# Machine-learning estimates for real and hypothetical materials

We ran ML-HSE06 + spin-orbit coupling on In0.375Al0.625As0.875P0.125/In0.5Al0.4375Ga0.0625As0.875Sb0.125 on GaAs(001) (remark: this method failed a lab check) and found that its ΔEv (In0.375Al0.625As0.875P0.125 relative to In0.5Al0.4375Ga0.0625As0.875Sb0.125) is -0.43 eV.
When the junction between Ge0.875Si0.125 and Mg0.0625Zn0.9375Se (substrate: GaAs0.5625P0.4375(001)) is calculated with ML-HSE06 + spin-orbit coupling (remark: this method failed a lab check), the ΔEv (Si0.125Ge0.875 relative to Zn0.9375Mg0.0625Se) is 1.50 eV.
We ran ML-HSE06 + spin-orbit coupling on the junction between GaSb0.9375As0.0625 and In0.875Al0.125As0.625P0.375 (substrate: In0.9375Ga0.0625As(110)) (remark: this method failed a lab check) and found that its ΔEv (GaAs0.0625Sb0.9375 relative to In0.875Al0.125As0.625P0.375) is 0.77 eV.
When the junction between Ga0.6875Al0.3125N and In0.25Al0.375Ga0.375N (substrate: GaN(0001)) is calculated with ML-HSE06 + spin-orbit coupling (remark: this method failed a lab check), the ΔEv (Al0.3125Ga0.6875N relative to In0.25Al0.375Ga0.375N) is -0.24 eV.
When the junction between AlSb0.125As0.875 and Ga0.9375In0.0625As (substrate: GaAs(110)) is calculated with ML-HSE06 + spin-orbit coupling (remark: this method failed a lab check), the ΔEv (AlAs0.875Sb0.125 relative to In0.0625Ga0.9375As) is -0.31 eV.
When the junction between In0.8125Ga0.1875As0.6875P0.3125 and MgTe0.0625Se0.9375 (substrate: GaSb(001)) is calculated with ML-HSE06 + spin-orbit coupling (remark: this method failed a lab check), the ΔEv (In0.8125Ga0.1875As0.6875P0.3125 relative to MgSe0.9375Te0.0625) is 1.37 eV.
When the junction between Ge and Si0.71875Ge0.1875Sn0.09375 (substrate: InP(001)) is calculated with ML-HSE06 + spin-orbit coupling (remark: this method failed a lab check), the ΔEv (Ge relative to Si0.71875Ge0.1875Sn0.09375) is 0.37 eV.
When the junction between In0.1875Ga0.8125As0.9375Sb0.0625 and Zn0.5625Mg0.4375S0.0625Se0.6875Te0.25 (substrate: GaAs(001)) is calculated with ML-HSE06 + spin-orbit coupling (remark: this method failed a lab check), the ΔEv (In0.1875Ga0.8125As0.9375Sb0.0625 relative to Zn0.5625Mg0.4375S0.0625Se0.6875Te0.25) is 0.90 eV.
When Zn0.0625Cd0.9375Te/Zn0.375Cd0.625Te on CdTe(001) is calculated with ML-HSE06 + spin-orbit coupling (remark: this method failed a lab check), the ΔEv (Zn0.0625Cd0.9375Te relative to Zn0.375Cd0.625Te) is -0.07 eV.
When In0.5625Al0.375Ga0.0625As/GaAs on In0.4375Ga0.5625As(001) is calculated with ML-HSE06 + spin-orbit coupling (remark: this method failed a lab check), the ΔEv (In0.5625Al0.375Ga0.0625As relative to GaAs) is -0.30 eV.
When In0.25Al0.75As0.3125P0.6875/In0.1875Ga0.8125P on GaAs(001) is calculated with ML-HSE06 + spin-orbit coupling (remark: this method failed a lab check), the ΔEv (In0.25Al0.75As0.3125P0.6875 relative to In0.1875Ga0.8125P) is -0.32 eV.
When the junction between Ga0.0625In0.9375As and In0.375Ga0.625As0.8125Sb0.1875 (substrate: In0.6Ga0.4As(001)) is calculated with ML-HSE06 + spin-orbit coupling (remark: this method failed a lab check), the ΔEv (In0.9375Ga0.0625As relative to In0.375Ga0.625As0.8125Sb0.1875) is -0.10 eV.
We ran ML-HSE06 + spin-orbit coupling on the junction between Ge0.5Si0.5 and Ge (substrate: Zn0.5625Cd0.4375Se(001)) (remark: this method failed a lab check) and found that its ΔEv (Si0.5Ge0.5 relative to Ge) is -0.28 eV.
When the junction between GaSb0.4375As0.5625 and Zn0.9375Hg0.0625Te (substrate: In0.0625Al0.9375Sb(001)) is calculated with ML-HSE06 + spin-orbit coupling (remark: this method failed a lab check), the ΔEv (GaAs0.5625Sb0.4375 relative to Hg0.0625Zn0.9375Te) is 0.55 eV.
We ran ML-HSE06 + spin-orbit coupling on the junction between Al0.1875In0.8125As and Al0.9375In0.0625Sb (substrate: GaSb(001)) (remark: this method failed a lab check) and found that its ΔEv (In0.8125Al0.1875As relative to In0.0625Al0.9375Sb) is -0.31 eV.
When Si0.0625Ge0.9375/Si0.75Ge0.25 on Si0.71875Ge0.28125(001) is calculated with ML-HSE06 + spin-orbit coupling (remark: this method failed a lab check), the ΔEv (Si0.0625Ge0.9375 relative to Si0.75Ge0.25) is 0.71 eV.
We ran ML-HSE06 + spin-orbit coupling on Al0.75Ga0.25As0.75Sb0.25/AlAs on Al0.5Ga0.5P(001) (remark: this method failed a lab check) and found that its ΔEv (Al0.75Ga0.25As0.75Sb0.25 relative to AlAs) is 0.68 eV.
We ran ML-HSE06 + spin-orbit coupling on the junction between Ga0.8125Al0.1875N and In0.25Al0.125Ga0.625N (substrate: GaN(0001)) (remark: this method failed a lab check) and found that its ΔEv (Al0.1875Ga0.8125N relative to In0.25Al0.125Ga0.625N) is -0.33 eV.
We ran ML-HSE06 + spin-orbit coupling on the junction between InP0.3125As0.6875 and Al0.25In0.75P (substrate: AlAs0.5P0.5(001)) (remark: this method failed a lab check) and found that its ΔEv (InAs0.6875P0.3125 relative to In0.75Al0.25P) is 0.70 eV.
When the junction between In0.1875Al0.8125As0.375Sb0.625 and GaSb0.9375As0.0625 (substrate: In0.125Ga0.875P(001)) is calculated with ML-HSE06 + spin-orbit coupling (remark: this method failed a lab check), the ΔEv (In0.1875Al0.8125As0.375Sb0.625 relative to GaAs0.0625Sb0.9375) is -0.59 eV.
We ran ML-HSE06 + spin-orbit coupling on the junction between GaSb and Al0.5Ga0.5As0.9375Sb0.0625 (substrate: InAs(110)) (remark: this method failed a lab check) and found that its ΔEv (GaSb relative to Al0.5Ga0.5As0.9375Sb0.0625) is 0.55 eV.
When the junction between Ga0.4375Al0.5625Sb and In0.25Al0.75As0.5625Sb0.4375 (substrate: InP(001)) is calculated with ML-HSE06 + spin-orbit coupling (remark: this method failed a lab check), the ΔEv (Al0.5625Ga0.4375Sb relative to In0.25Al0.75As0.5625Sb0.4375) is 0.55 eV.
When the junction between AlN and In0.0625Al0.625Ga0.3125N (substrate: In0.0625Al0.9375N(0001)) is calculated with ML-HSE06 + spin-orbit coupling (remark: this method failed a lab check), the ΔEv (AlN relative to In0.0625Al0.625Ga0.3125N) is -0.36 eV.
We ran ML-HSE06 + spin-orbit coupling on In0.25Ga0.75As0.75Sb0.25/In0.25Al0.75As on InP(001) (remark: this method failed a lab check) and found that its ΔEv (In0.25Ga0.75As0.75Sb0.25 relative to In0.25Al0.75As) is 0.59 eV.